Estimated by a model fitted to DFT

Calculations on chlorine in an interstitial position adjacent to vanadium in an interstitial position in elemental silicon (Si) with ML-estimated HSE06 (remark: shallow levels aren't counted) yield an ε(2+/+) − Ev of 0.43 eV.
With ML-predicted HSE06, we obtain for F_N–Na_i in gallium(III) nitride (GaN) a complex binding energy ((F_N-Na_i)• formed from F_N× + Na_i•, > 0 is attractive) of 0.44 eV.
Calculations on W_Zr–Co_i in monoclinic zirconium oxide (space group P21/c, no. 14) with ML-HSE06 yield a complex binding energy ((W_Zr-Co_i)•• formed from W_Zr• + Co_i•, > 0 is attractive) of 0.14 eV.
Calculations on Fe on B's site next to interstitial F in BN (space group F-43m) with ML-estimated HSE06 yield a complex binding energy ((Fe_B-F_i)′′ formed from Fe_B′ + F_i′, > 0 is attractive) of 0.35 eV.
With ML-estimated HSE06, we obtain for K_In–Fe_i in indium gallium zinc oxide (InGaZnO4) (space group P2/m, no. 10) (ordered alloy phase) a complex binding energy (Fermi level at the valence band maximum, > 0 is attractive) of 1.17 eV.
Calculations on F_O–Re_Ga in monoclinic gallia with ML-estimated HSE06 yield a complex binding energy ((F_O-Re_Ga)•••• formed from F_O• + Re_Ga•••, > 0 is attractive) of -1.36 eV.
Calculations on Ag on Hf's site next to P on Hf's site in HfZrO4 (space group Pc) (an ordered alloy) with ML-estimated HSE06 (remark: shallow levels aren't counted) yield an ε(-/2-) − Ev of 1.65 eV.
With surrogate HSE06, we obtain for I on O's site next to Ti on Hf's site in HfO2 (space group Pca21) a complex binding energy ((I_O-Ti_Hf)′ formed from I_O• + Ti_Hf′′, > 0 is attractive) of 1.42 eV.
Calculations on Vac_B–Na_i in cubic boron monoarsenide (space group F-43m, no. 216) with ML-HSE06 yield a complex binding energy ((Vac_B-Na_i)′′ formed from Vac_B′′′ + Na_i•, > 0 is attractive) of 2.69 eV.
With ML-estimated HSE06, we obtain for N_Ge–Vac_Si in zinc-blende Si0.5Ge0.5 (ordered alloy phase) a complex binding energy ((N_Ge-Vac_Si)′′ formed from N_Ge′ + Vac_Si′, > 0 is attractive) of 1.64 eV.
With ML-estimated HSE06, we obtain for Br_O–N_i in zinc(II) oxide (ZnO) a complex binding energy (Fermi level in the middle of the gap, > 0 is attractive) of -0.03 eV.
Calculations on Ga_La–Sr_La in A-type lanthanum(III) oxide with surrogate HSE06 (remark: shallow levels aren't counted) yield an ε(0/-) − Ev of 0.74 eV.
Calculations on As_Mg–As_O in magnesia (MgO) with ML-estimated HSE06 (remark: shallow levels aren't counted) yield an ε(2+/+) − Ev of 2.84 eV.
Calculations on Ti on In's site next to interstitial Fe in bixbyite In2O3 (space group Ia-3) with ML-predicted HSE06 yield a complex binding energy (neutral defects, > 0 is attractive) of 0.15 eV.
With ML-predicted HSE06, we obtain for Mg_Si–S_C in 4H-carborundum a complex binding energy ((Mg_Si-S_C)× formed from Mg_Si′′ + S_C••, > 0 is attractive) of 2.67 eV.
Calculations on diffusion of interstitial zirconium in diamond-cubic carbon (space group Fd-3m, no. 227) (q=+4) with ML-predicted r2SCAN yield a migration barrier of 2.74 eV.
With ML-estimated HSE06, we obtain for N_O–Na_i in cubic scandium(III) oxide (space group Ia-3, no. 206) a complex binding energy ((N_O-Na_i)••••• formed from N_O•••• + Na_i•, > 0 is attractive) of -0.69 eV.
With ML-HSE06, we obtain for Na_Al–C_i in aluminium nitride (AlN) a complex binding energy ((Na_Al-C_i)••• formed from Na_Al• + C_i••, > 0 is attractive) of 3.37 eV.
Calculations on C_Al–Cu_i in aluminium arsenide (AlAs) with estimated HSE06 (remark: shallow levels aren't counted) yield an Ec − ε(2+/0) of 1.13 eV.
Calculations on Hf_Al–N_i in θ-aluminium oxide (space group C2/m, no. 12) with ML-HSE06 (remark: shallow levels aren't counted) yield an Ec − ε(0/-) of 0.43 eV.
Calculations on Cl_Se–W_Zn in zinc(II) selenide (ZnSe) with ML-HSE06 yield a complex binding energy ((Cl_Se-W_Zn)••• formed from Cl_Se• + W_Zn••, > 0 is attractive) of -0.76 eV.
Calculations on diffusion of interstitial niobium in tetragonal stannous oxide (space group P4/nmm, no. 129) (q=+2) with estimated r2SCAN yield a migration barrier of 1.07 eV.
With ML-HSE06, we obtain for interstitial H next to interstitial Mn in zinc-blende GaAs (space group F-43m) a complex binding energy ((H_i-Mn_i)•• formed from H_i• + Mn_i•, > 0 is attractive) of 0.24 eV.
With surrogate r2SCAN, we obtain for diffusion of interstitial gold in rhombohedral lithium metatantalate (space group R3c, no. 161) (q=+3) a migration barrier of 2.04 eV.
Calculations on Fe_Ge–N_O in rutile germanium oxide (space group P42/mnm, no. 136) with ML-estimated HSE06 yield a complex binding energy (Fermi level in the middle of the gap, > 0 is attractive) of 0.12 eV.
With ML-predicted HSE06, we obtain for Al on Si's site next to Re on Hf's site in HfSiO4 (space group I41/amd) a complex binding energy ((Al_Si-Re_Hf)′′′′ formed from Al_Si′ + Re_Hf′′′, > 0 is attractive) of -0.87 eV.
Calculations on Sn_Si–C_i in β-trisilicon tetranitride (space group P63/m, no. 176) with ML-HSE06 yield a complex binding energy (Fermi level in the middle of the gap, > 0 is attractive) of 0.47 eV.
With surrogate HSE06, we obtain for As on S's site next to Y on Mo's site in 2H-MoS2 (space group P63/mmc) a complex binding energy (Fermi level at the conduction band minimum, > 0 is attractive) of -0.94 eV.
With surrogate HSE06, we obtain for Sn on In's site next to Zr on Ga's site in CuAu-I ordered InGaAs2 (space group P-4m2) (an ordered alloy) a complex binding energy ((Sn_In-Zr_Ga)•• formed from Sn_In• + Zr_Ga•, > 0 is attractive) of -0.25 eV.
Calculations on Ga migration by the interstitial mechanism in BeO (space group P63mc) (wurtzite, charge +1) with surrogate HSE06 yield a migration barrier of 0.86 eV.
With estimated HSE06, we obtain for Li_Si–Mg_Si in low quartz (silicon dioxide) a complex binding energy (neutral defects, > 0 is attractive) of 3.93 eV.
With surrogate HSE06, we obtain for Ga on Ge's site next to interstitial Mn in diamond-cubic Ge (space group Fd-3m) (remark: shallow levels aren't counted) an ε(+/0) − Ev of 0.55 eV.